# Predictions of a model fitted to DFT for known or invented materials (not first-principles results)

formula; functional; remark; static dielectric constant
amorphous La72Hf23Zr5 oxynitride with 33% N; ML-DFT (r2SCAN); a learned potential made the glass; 26
a-Si₀.₄₈Al₀.₃₂Zr₀.₂O₁.₈₄; ML-DFT (r2SCAN); a learned potential made the glass; 7.4
a-Ba₀.₄₆Se₀.₂₉Ag₀.₁₅Ge₀.₁; ML-DFT (r2SCAN); a learned potential made the glass; 19
a-W₀.₄₁Sn₀.₄₁Mg₀.₁₈O₂.₂₃; ML-DFT (r2SCAN); a learned potential made the glass; 12
a-Zn₀.₄₆In₀.₃₁Ge₀.₁₅Sn₀.₀₈O₁.₃₈; ML-DFT (r2SCAN); a learned potential made the glass; 14
amorphous Ge64B16Zn11Mg9 oxide; ML-DFT (r2SCAN); a learned potential made the glass; 7.1
a-Si₀.₇₁Al₀.₂₄La₀.₀₅O₁.₈₆; ML-DFT (r2SCAN); a learned potential made the glass; 5.3
amorphous Bi oxynitride with 29% N; ML-DFT (r2SCAN); a learned potential made the glass; 27
a-Se₀.₉₁Y₀.₀₉; ML-DFT (r2SCAN); a learned potential made the glass; 10
amorphous Al51Hf32Mg17 oxide; ML-DFT (r2SCAN); a learned potential made the glass; 12
a-H₀.₅₅Si₀.₂₈N₀.₁₂K₀.₀₅ (ρ = 1.886 g/cm³); ML-DFT (r2SCAN); a learned potential made the glass; 6.5
a-S₀.₆₈Y₀.₃₂; ML-DFT (r2SCAN); a learned potential made the glass; 18
a-Si₀.₆₆B₀.₂₈P₀.₀₆O₁.₈₉; ML-DFT (r2SCAN); a learned potential made the glass; 3.7
a-Ba₀.₃₉Hf₀.₃₁Ta₀.₃O₁.₇₆; ML-DFT (r2SCAN); a learned potential made the glass; 15
a-Al₀.₄₈Zr₀.₂₈Sr₀.₂₄O₁.₅₂; ML-DFT (r2SCAN); a learned potential made the glass; 13
amorphous silicon phosphorus boron oxynitride (Si₀.₆₂P₀.₂₃B₀.₁₅O₀.₉₅₇N₀.₇₂₂); ML-DFT (r2SCAN); a learned potential made the glass; 5.5
a-Si₀.₆₈N₀.₂₂Cl₀.₁ (ρ = 2.304 g/cm³); ML-DFT (r2SCAN); a learned potential made the glass; 13
amorphous titanium silicon hafnium oxynitride (Ti₀.₆₉Si₀.₂₅Hf₀.₀₆O₁.₇₁₄N₀.₁₉); ML-DFT (r2SCAN); a learned potential made the glass; 19
amorphous La85Te15 oxide; ML-DFT (r2SCAN); a learned potential made the glass; 24
a-Y₀.₇₆Al₀.₁₄Ti₀.₁Ox; ML-DFT (r2SCAN); a learned potential made the glass; 18
amorphous strontium lead oxynitride (Sr₀.₉₄Pb₀.₀₆O₀.₁₉₈N₀.₅₃₅); ML-DFT (r2SCAN); a learned potential made the glass; 16
a-LuYOx (Lu:Y = 95:5); ML-DFT (r2SCAN); a learned potential made the glass; 15
amorphous Ge46Sb13Si11S30; ML-DFT (r2SCAN); a learned potential made the glass; 19
a-Ti₀.₇In₀.₃O₁.₈₅; ML-DFT (r2SCAN); a learned potential made the glass; 26
amorphous Si34Ge6Fe60; ML-DFT (r2SCAN); a learned potential made the glass; 15
amorphous Si66Zr20Y14 oxynitride with 32% N; ML-DFT (r2SCAN); a learned potential made the glass; 11
a-Zr₀.₆₄Sc₀.₂₂Y₀.₁₄O₁.₈₂; ML-DFT (r2SCAN); a learned potential made the glass; 23
amorphous Zn46Ge30Ga16W8 oxide; ML-DFT (r2SCAN); a learned potential made the glass; 11
amorphous hafnium calcium yttrium oxynitride (Hf₀.₅Ca₀.₄₃Y₀.₀₇O₁.₃₇₉N₀.₁₀₄); ML-DFT (r2SCAN); a learned potential made the glass; 16
a-Ti₀.₄₃Zr₀.₂₆Ba₀.₁₉Nb₀.₁₂O₁.₈₇; ML-DFT (r2SCAN); a learned potential made the glass; 22
a-Se₀.₃₈Sb₀.₂₄Si₀.₂₂Te₀.₁₆; ML-DFT (r2SCAN); a learned potential made the glass; 14
a-Ta₀.₄Hf₀.₃₁Ge₀.₂₉O₂.₂; ML-DFT (r2SCAN); a learned potential made the glass; 14